Machine-learning estimates, not calculations

We ran ML-estimated r2SCAN+rVV10 on the SrCeN$_{2}$ (10$\bar{1}$4)/SrCl$_{2}$ (110) interface and found that its work of separation (WoS) is 0.7 J m⁻². We ran ML-estimated r2SCAN+rVV10 on I-42m V3S(110) on Cmcm TlI(010) (remark: this method failed a lab check: work of separation) and found that its work of separation (WoS) is 0.75 J m⁻².